Machine-learning estimates, not calculations

Formula & System & Functional & Remark & Result \\
\hline
zinc-blende SiC & Mg-Pd pair (Mg_{C}–Pd_{Si}) & estimated HSE06 & shallow levels aren't counted & (0/-) acceptor level above the valence band 1.46 eV \\
monoclinic HfO₂ & N-N pair (N_{O}–N_{O}) & ML-predicted HSE06 & shallow levels aren't counted & (3+/2+) triple donor level above the valence band 2.03 eV \\